Machine-learning estimates, not calculations

ferroelectric orthorhombic HfO₂, complex formed by Br replacing O and Mg replacing Hf by ML-hybrid DFT (HSE06) → binding energy E_b ((Br(O)-Mg(Hf))⁺¹ from Br(O)⁺¹ + Mg(Hf)⁰, positive = bound) 1.86 eV
monoclinic ZrO₂ (P2₁/c, No. 14), complex formed by Sc replacing Zr and a Mn interstitial defect by ML-hybrid DFT (HSE06) → binding energy E_b ((Sc(Zr)-Mnᵢ)⁺³ from Sc(Zr)⁻¹ + Mnᵢ⁺⁴, positive = bound) 1.29 eV